Crystal; Space group; Functional; Hole mass [m_e]
Ba1 Fe4 O7 P1; P2₁; ML-r²SCAN+U; 28.8